Estimated by a model fitted to DFT

At the ML-estimated HSE level, a Be_i-W_Hf pair in monoclinic hafnia shows a binding energy (neutral pair from neutral constituents, energy released on pairing) of 0.47 eV.

At the surrogate HSE level, Li on Si's site next to interstitial Na in 3C-SiC [F-43m] shows a binding energy ((Li_Si–Na_i) (q = +1) from Li_Si (q = 0) + Na_i (q = +1), energy released on pairing) of 0.71 eV.

At the surrogate HSE level, Nb on Al's site next to Nb on Al's site in alpha-Al2O3 [R-3c] shows a binding energy (neutral pair from neutral constituents, energy released on pairing) of 1.16 eV.

According to ML-predicted HSE, a V_N-V_N pair in wurtzite aluminum nitride [P63mc, #186] has a binding energy (neutral pair from neutral constituents, energy released on pairing) of 1.03 eV.